Estimates, from a fitted model

# ML-estimated average atomic volume [Å³]; ML-estimated highest phonon frequency [cm⁻¹]
InScCl3 is 27.4 345
C2/m Pt2ZrCo2S5 is 16.87 389
Na0.99Li0.01Ge2N3 is 12.16 904
La2Tm2Fe2S9 is 21.4 374
Lu2Ga4Ir2O13 is 11.29 773
Bi2CoNiO6 is 12.32 633
P4/nmm ErCoN2 is 11.86 759
SrSiTeO6 is 12.83 797
Tl2H2RuO5 is 14.06 1960
C2/c Ge2Pr3BrO8 is 15.33 824
Ti2V2O9 is 13.56 974
Mg2SbAlN4 is 12.49 794
GaCu2Pd is 13.11 227
Fm-3m Sr0.95Yb0.05F2.055 is 16.31 315
NaHCN5 is 12.06 3539
BaCeGe2Se6 is 27.7 288